compound  space group  case  theory  result
tetragonal Ge1 N12 Ti2 Zr6  P-42_1c, No. 114  300 K  ML-r2SCAN  lattice contribution to thermal conductivity in the isotopically pure limit 4.1 W/m·K
triclinic In10 K5 S19 Sn1 U1  P1, No. 1  -  ML-r2SCAN  direction-averaged phonon thermal conductivity of the isotopically pure crystal at 300 K from the Boltzmann transport equation with r2SCAN 0.56 W/m·K
cubic As2 Mg3  Ia-3, No. 206  -  ML-r2SCAN+rVV10  direction-averaged phonon thermal conductivity of the isotopically pure crystal at 300 K from the Boltzmann transport equation with r2SCAN 5.6 W/m·K
monoclinic Cs4 K2 O7 Ti2  P2_1/c, No. 14  temperature: 300  ML-r2SCAN  direction-averaged phonon thermal conductivity of the isotopically pure crystal at 300 K from the Boltzmann transport equation with r2SCAN 0.60 W/m·K